Machine-learning estimates, not calculations

compound & space group & system & method & migration barrier [eV] \\
\hline
TiO2 & I41/amd & F migration by the vacancy mechanism, anatase, on O's site, paired with a vacancy of O, charge +1 & estimated DFT (r2SCAN) & 2.34 \\
MoS2 & P63/mmc & Ta migration by the interstitial mechanism, bulk 2H, charge +5 & ML-hybrid DFT (HSE06) & 1.51 \\
La2O3 & P-3m1 & Ag migration by the interstitial mechanism, hexagonal, charge +2 & estimated DFT (r2SCAN) & 1.12 \\
wurtzite beryllium oxide & - & vacancy-mediated Ta diffusion on the Be sublattice, charge state +1 & estimated DFT (r2SCAN) & 2.78 \\
zinc blende gallium phosphide & - & vacancy-mediated W diffusion on the Ga sublattice, charge state 0 & ML-DFT (r2SCAN) & 2.43 \\
zinc blende aluminum arsenide & - & Mo$_\text{i}$ diffusion, charge state +1 & ML-estimated DFT (r2SCAN) & 1.47 \\
diamond-cubic carbon & - & Fe$_\text{i}$ diffusion, charge state +1 & estimated DFT (r2SCAN) & 1.04 \\
zinc blende ZnS & - & Si$_\text{i}$ diffusion, charge state +2 & ML-DFT (r2SCAN) & 0.89 \\
zinc blende gallium arsenide & - & vacancy-mediated F diffusion on the As sublattice, charge state +3 & ML-DFT (r2SCAN) & 2.31 \\
Ga2O3 & C2/m & N migration by the interstitial mechanism, β-phase, charge -1 & ML-DFT (r2SCAN) & 1.31 \\
tetragonal strontium titanate & - & Ni$_\text{i}$ diffusion, charge state +1 & surrogate hybrid DFT (HSE06) & 1.67 \\
BN & P63/mmc & Co migration by the interstitial mechanism, hexagonal, charge +2 & ML-predicted DFT (r2SCAN) & 0.37 \\